monolayer α-In2Se3 (tetrahedral In down)/Ga (010)
functional: ML-r2SCAN+rVV10
work per unit area to rigidly separate the interface: 0.47 J/m²

monolayer GaS/Rh (100)
functional: ML-r2SCAN+rVV10
work per unit area to rigidly separate the interface: 1.46 J/m²

monolayer SnSe2/Sb (01-12)
functional: ML-r2SCAN+rVV10
work per unit area to rigidly separate the interface: 0.38 J/m²

monolayer ZrS3/TaC (100)
functional: ML-r2SCAN+rVV10
work per unit area to rigidly separate the interface: 0.85 J/m²

monolayer WS2/Ru (10-11)
functional: ML-r2SCAN+rVV10
work per unit area to rigidly separate the interface: 1.58 J/m²

monolayer arsenene/PtTe
functional: ML-r2SCAN+rVV10
work per unit area to rigidly separate the interface: 0.32 J/m²

monolayer SnS2/ZrC (100)
functional: ML-r2SCAN+rVV10
work per unit area to rigidly separate the interface: 0.92 J/m²

monolayer GaTe on Ga(010)
functional: ML-r2SCAN+rVV10
work per unit area to rigidly separate the interface: 0.41 J/m²

monolayer arsenene on Co(0001)
functional: ML-r2SCAN+rVV10
work per unit area to rigidly separate the interface: 1.54 J/m²

monolayer SnS2/graphite
functional: ML-r2SCAN+rVV10
work per unit area to rigidly separate the interface: 0.28 J/m²

monolayer α-In2Se3 (octahedral In down)/Cu (100)
functional: ML-r2SCAN+rVV10
work per unit area to rigidly separate the interface: 1.58 J/m²

monolayer SnS2/TaC (100)
functional: ML-r2SCAN+rVV10
work per unit area to rigidly separate the interface: 1.32 J/m²

monolayer ZrS2/Au (111)
functional: ML-r2SCAN+rVV10
work per unit area to rigidly separate the interface: 0.62 J/m²

monolayer MoSi2N4/Rh (111)
functional: ML-r2SCAN+rVV10
work per unit area to rigidly separate the interface: 0.55 J/m²

monolayer Bi2Te3 on In(001)
functional: ML-r2SCAN+rVV10
work per unit area to rigidly separate the interface: 0.42 J/m²

monolayer ZrS3/Zn (0001)
functional: ML-r2SCAN+rVV10
work per unit area to rigidly separate the interface: 0.42 J/m²

monolayer SnSe/Nb2CS2
functional: ML-r2SCAN+rVV10
work per unit area to rigidly separate the interface: 0.43 J/m²

monolayer WS2/CoSi2 (111)
functional: ML-r2SCAN+rVV10
work per unit area to rigidly separate the interface: 0.36 J/m²

monolayer GaTe on HfTe2
functional: ML-r2SCAN+rVV10
work per unit area to rigidly separate the interface: 0.23 J/m²

monolayer ZrNCl/Co (0001)
functional: ML-r2SCAN+rVV10
work per unit area to rigidly separate the interface: 0.34 J/m²

monolayer GaS/HfTe2
functional: ML-r2SCAN+rVV10
work per unit area to rigidly separate the interface: 0.22 J/m²

monolayer HfS2/Pb (111)
functional: ML-r2SCAN+rVV10
work per unit area to rigidly separate the interface: 0.48 J/m²

monolayer MoSi2N4 on Ag(110)
functional: ML-r2SCAN+rVV10
work per unit area to rigidly separate the interface: 0.43 J/m²

monolayer GeSe on Fe(100)
functional: ML-r2SCAN+rVV10
work per unit area to rigidly separate the interface: 3.53 J/m²

monolayer ZrNCl/Ni (111)
functional: ML-r2SCAN+rVV10
work per unit area to rigidly separate the interface: 0.39 J/m²

monolayer SnSe2/As (01-12)
functional: ML-r2SCAN+rVV10
work per unit area to rigidly separate the interface: 0.35 J/m²

monolayer Sb2Te3/Zn (10-10)
functional: ML-r2SCAN+rVV10
work per unit area to rigidly separate the interface: 0.45 J/m²

monolayer InSe/Bi (0001)
functional: ML-r2SCAN+rVV10
work per unit area to rigidly separate the interface: 0.25 J/m²

monolayer TiS3 on TaS2
functional: ML-r2SCAN+rVV10
work per unit area to rigidly separate the interface: 0.30 J/m²

monolayer MoSSe (S side down) on Al(100)
functional: ML-r2SCAN+rVV10
work per unit area to rigidly separate the interface: 0.49 J/m²

monolayer MoTe2/Zn (10-10)
functional: ML-r2SCAN+rVV10
work per unit area to rigidly separate the interface: 0.43 J/m²

monolayer BiOBr/TaN (100)
functional: ML-r2SCAN+rVV10
work per unit area to rigidly separate the interface: 0.87 J/m²